Surrogate-model predictions

P63/mcm Zr5Si3(10-10) on P-6m2 NbN(10-11) was studied in surrogate r²SCAN+rVV10, where its work of separation equals 3.6 J/m².
Within surrogate r²SCAN+rVV10, P63/mmc Nb2AlC(10-10) on Fm-3m Na2S(110) (remark: this method failed a lab check: work of separation) is found to have a work of separation of 1 J/m².
Pm-3m ZrRh3(110) on Pnma PtSi(100) was studied in surrogate r²SCAN+rVV10, where its work of separation equals 4.5 J/m².
PtS(112) [P4_2/mmc] on a MgF2(100) [P4_2/mnm] substrate was studied in surrogate r²SCAN+rVV10, where its work of separation equals 0.3 J/m².
Within surrogate r²SCAN+rVV10, V3Si(100) [Pm-3n] on an IrO2(100) [P4_2/mnm] substrate is found to have a work of separation of 5.5 J/m².
Nb3Ge(111) [Pm-3n] on a Gd2BiO2(101) [I4/mmm] substrate was studied in surrogate r²SCAN+rVV10, where its work of separation equals 2.6 J/m².
TaAs2(10-1) [C2/m] on a Ni3Sn4(001) [C2/m] substrate was studied in surrogate r²SCAN+rVV10, where its work of separation equals 1.5 J/m².
Within surrogate r²SCAN+rVV10, Rh(111) [Fm-3m] on an Ac(111) [Fm-3m] substrate is found to have a work of separation of 3.9 J/m².
Na2O(111) [Fm-3m] on a PbTi3O7(001) [P2_1/m] substrate was studied in surrogate r²SCAN+rVV10, where its work of separation equals 2 J/m².
Within surrogate r²SCAN+rVV10, Y2BiO2(001) [I4/mmm] on a TaN(10-10) [P-6m2] substrate is found to have a work of separation of 2.8 J/m².
Within surrogate r²SCAN+rVV10, P2/c LuTaO4(010) on C2/m Zn2V2O7(110) is found to have a work of separation of 1.6 J/m².
Ti2GaN(0001) [P6_3/mmc] on a CaWO4(101) [I4_1/a] substrate was studied in surrogate r²SCAN+rVV10 (remark: this method failed a lab check: work of separation), where its work of separation equals 1.6 J/m².
Within surrogate r²SCAN+rVV10, CoSi(110) [P2_13] on a CdSnAs2(110) [I-42d] substrate (remark: this method failed a lab check: work of separation) is found to have a work of separation of 1.4 J/m².
Within surrogate r²SCAN+rVV10, PdCoO2(01-15) [R-3m] on a Nb2Se3(10-1) [P2_1/m] substrate is found to have a work of separation of 1.3 J/m².
Within surrogate r²SCAN+rVV10, TmMg(100) [Pm-3m] on a SrHfO3(010) [Pnma] substrate (remark: this method failed a lab check: work of separation) is found to have a work of separation of 1.9 J/m².
Within surrogate r²SCAN+rVV10, Ti5Se4(100) [I4/m] on a SmRh(110) [Pm-3m] substrate is found to have a work of separation of 1.8 J/m².